Neural-network predictions for real and hypothetical materials (not first-principles results):

With ML-r²SCAN, we obtain for non-crystalline Si0.78Ba0.22O1.78 (remark: a learned potential made the glass) a static dielectric constant of 6.65.

Calculations on Ba2CdIrO6(111) [Fm-3m] (from the bulk band edges) with ML-r²SCAN yield an ionization energy of 4.06 eV.

Calculations on Ba2BiAlS5(110) [Cmc2_1] with ML-r²SCAN yield a surface energy of 0.48 J/m².

Calculations on Ba3ZnThWO9 [P3_2] with ML-r2SCANh yield a static dielectric constant of 29.8.

Calculations on a neutral vacant boron site in GaAl2BN4 [Pmn2_1] (in the boron-rich limit) with ML-r²SCAN yield a formation energy of 7.82 eV.

With ML-r2SCAN+rVV10, we obtain for La2O3 (0001) [P-3m1] on top of LaFeO3 (001) [Pnma], lattice match 2 (remark: this method failed a lab check) a work of separation of 1.73 J/m².

Calculations on Zr4Sc7BiAs4 [I4/mcm] with ML-r²SCAN yield a formation energy of -0.93 eV per atom.

Calculations on Mg2LaS3 [I4/mmm] with ML-r2SCAN+rVV10 yield a bulk modulus of 78 GPa.

With ML-r2SCANh, we obtain for WSiO5 [Cc] an estimated band gap of 4.08 eV.

Calculations on Sm2PuAl(101) [I4_1/amd] with ML-r2SCAN+rVV10 yield a work function of 3.02 eV.

Calculations on YbSeO4(130) [Cmcm] with ML-r²SCAN yield a surface energy of 0.36 J/m².

Calculations on non-crystalline Si0.54Y0.27Mg0.17Sr0.02O1.68 with ML-HSE (remark: a learned potential made the glass) yield an estimated gap with tail states of 5.67 eV.

With ML-r2SCAN+rVV10 with HSE06 band edges, we obtain for Fm-3m LaMg3(100) on R-3c NdAlO3(01-12) (remark: this method failed a lab check; 4f levels left out) an electron barrier of 1.75 eV.

Calculations on Ir(111) on NaTaO3(001) (orthorhombic perovskite structure) with ML-r2SCAN+rVV10 with HSE06 band edges yield an electron barrier of 0.77 eV.

With ML-r2SCAN+rVV10, we obtain for non-crystalline Se0.46Ge0.3Te0.24 (remark: a learned potential made the glass) a Young's modulus of 17.5 GPa.

With ML-r2SCAN+rVV10, we obtain for Co(0001) on Li3PO4(010) (lithiophosphate structure) (remark: this method failed a lab check) a work of separation of 0.67 J/m².

With ML-HSE06 + SOC, we obtain for the Si/Si1−xGex (x = 0.65625) interface, (110) orientation, at the in-plane lattice constant of Si0.25Ge0.75 (remark: this method failed a lab check) a hole barrier from the first layer into the second of -0.36 eV.

Calculations on the Al0.5Ga0.5As0.75Sb0.25/CdSe1−xTex (x = 0.0625) interface, (001) orientation, at the in-plane lattice constant of Zn0.8125Mg0.1875Te with ML-HSE06 + SOC (remark: this method failed a lab check) yield an electron barrier from the first layer into the second of -0.59 eV.

With ML-r²SCAN, we obtain for Ba8La35Zn12Ga21 [P-1] a formation energy of -0.46 eV per atom.

With ML-r²SCAN, we obtain for Pd2ZnIn2 [P-3m1] a formation energy of -0.50 eV per atom.

Calculations on non-crystalline Se0.7Sb0.16Si0.14 with ML-r2SCAN+D3 (remark: a learned potential made the glass) yield a formation energy of -0.23 eV/atom.

Calculations on Cd15CrSi16N32 [P1] with ML-r²SCAN yield an estimated band gap of 0.50 eV.

With ML-r2SCAN+rVV10, we obtain for Ti5Si3 (10-10) [P6_3/mcm] on top of TbMg (110) [Pm-3m], lattice match 3 (remark: this method failed a lab check) a work of separation of 2.88 J/m².

Calculations on crystalline TiTc on amorphous HfO2 with 7 O/nm² between them with ML-r²SCAN (remark: a learned potential made the glass) yield a unrelaxed work of separation of 3.61 J/m².

Calculations on Sc2Zn3HgSb2O12 [R3] with ML-r2SCAN+U yield an estimated band gap of 2.22 eV.

With an ML model of a dielectric-dependent hybrid + SOC, we obtain for the CaSnO3/CaSnO3 interface, (001) orientation, at the in-plane lattice constant of LaGaO3 (remark: this method failed a lab check) an electron barrier from the first layer into the second of -0.02 eV.

Calculations on 1L ZrSe3 on a Sb (0001) electrode with ML-r2SCAN+rVV10 yield a unrelaxed work of separation of 0.36 J/m².

With ML-HSE, we obtain for ZrWO5 [Pbcm] an estimated band gap of 3.97 eV.

Calculations on a film of CuInS2 (110) [I-42d] on BeTe (110) [F-43m] with ML-r2SCAN+rVV10 with HSE06 band edges yield a valence offset (film less substrate) of -0.44 eV.

With an ML model of the study of a defect (r2SCAN, against HSE06's band edges, with one trapped carrier's self-interaction removed), we obtain for Pd on Al's site in Ba2Al2O5 [Ima2] (remark: further charges may be stable) a defect's formation energy in mid-gap, under the growth that favours it of 0.21 eV.

Calculations on non-crystalline Si0.35Ga0.33Sn0.32O1.84 with ML-r2SCAN+rVV10 (remark: a learned potential made the glass) yield a formation energy of -2.21 eV/atom.

Calculations on the (10-14) surface of YNbC2 [R-3m] with an ML model of the study of adsorption in HSE06+D4 (starting from r2SCAN's structures) yield an adsorption energy of H by HSE06+D4 of -1.07 eV.